Machine-learning estimates, not calculations

| Crystal | Method | Remark | Work of separation [J/m²] |
|---|---|---|---|
| Hf$_5$Ge$_3$(10-10)/Bi(01-12) | ML-r²SCAN+rVV10 | - | 2.28 |
| CaS(100)/Ga$_2$AsP(001) [zincblende (100)] | ML-r²SCAN+rVV10 | - | 0.84 |
| Fm-3m Co(110) on I-42d CuGaSe2(110) | ML-r²SCAN+rVV10 | this method failed a lab check: work of separation | 1.92 |
| HfB$_2$(10-11)/YGe$_3$(001) | ML-r²SCAN+rVV10 | - | 2.41 |
| CuSe$_2$(101)/ThS$_2$(100) | ML-r²SCAN+rVV10 | this method failed a lab check: work of separation | 0.29 |
| PrH$_2$(111)/Hf$_3$Al$_3$C$_5$(0001) | ML-r²SCAN+rVV10 | - | 1.81 |
| VN(100)/monoclinic MoO$_2$(10-1) | ML-r²SCAN+rVV10 | - | 1.72 |
| Ag$_3$Sn(100)/ScAlN$_2$(100) [wurtzite (11-20)] | ML-r²SCAN+rVV10 | this method failed a lab check: work of separation | 1.34 |
| Mo$_3$Ga(100)/CuBS$_2$(101) | ML-r²SCAN+rVV10 | this method failed a lab check: work of separation | 2.75 |
| Tc(0001)/TiSe$_2$(0001) | ML-r²SCAN+rVV10 | - | 1.65 |
| PtSi(100)/PbI$_2$(0001) | ML-r²SCAN+rVV10 | this method failed a lab check: work of separation | 0.3 |
| Mg(10-10)/NiSi$_2$(110) | ML-r²SCAN+rVV10 | - | 1.71 |
| Au(111) in contact with Sb$_2$O$_3$(100) (valentinite type) | ML-r²SCAN+rVV10 | this method failed a lab check: a work of adhesion's change between two substrates | 0.57 |
| Cr$_3$C(001)/TaAs$_2$(20-1) | ML-r²SCAN+rVV10 | - | 4.04 |
| ZnAl$_2$O$_4$(110)/ZnCr$_2$O$_4$(110) | ML-r²SCAN+rVV10 | - | 4.42 |
| Au(001) in contact with OsB$_2$(110) (ruthenium diboride type) | ML-r²SCAN+rVV10 | this method has passed no lab check, and failed one on pairs that react | 2.78 |
| I4/mmm TiGa3(101) on Pmn21 Cu2MgSiS4(010) | ML-r²SCAN+rVV10 | this method failed a lab check: work of separation | 1.04 |
| NaLuS$_2$(0001)/tetragonal BaTiO$_3$(100) | ML-r²SCAN+rVV10 | - | 0.96 |
| Pm-3m NdCd(110) on Fd-3m SrPd2(100) | ML-r²SCAN+rVV10 | - | 2.35 |
| Li(110) in contact with PbWO$_4$(001) (scheelite type) | ML-r²SCAN+rVV10 | this method failed a lab check: a work of adhesion's change between two substrates | 1.47 |
| Pnma Ni2Ge(100) on P-6m2 TaN(10-10) | ML-r²SCAN+rVV10 | - | 1.7 |
| CuAl$_2$(110)/Rh(111) | ML-r²SCAN+rVV10 | - | 4.77 |
| TaN(10-10) (P-6m2)/GaGeTe(0001) | ML-r²SCAN+rVV10 | this method failed a lab check: work of separation | 0.35 |
| Co$_2$MnSi(110)/Ca$_3$AsN(100) | ML-r²SCAN+rVV10 | this method failed a lab check: work of separation | 1.38 |